ML-r2SCAN predicts that amorphous S82Zr18 oxide (remark: a learned potential made the glass) has a zero-frequency dielectric constant of 7.49. ML-r2SCAN predicts that amorphous Ag28Te72 (remark: a learned potential made the glass) has a zero-frequency dielectric constant of 36.6.